Surrogate-model predictions

Task: estimate the estimated HSE06 result for Ni at an interstitial site with substitutional Ti on the Si site as its nearest neighbour in 4H-SiC (P63mc).
Answer: binding energy of the pair in charge state 0 0.55 eV

Q: What does ML-estimated HSE06 give for one H atom in an interstitial position with one Fe atom in an interstitial position as its nearest neighbour in baddeleyite-type HfO2?
A: The binding energy for Fe_i(0) + H_i(-1) → Fe_i–H_i(-1) is 0.32 eV.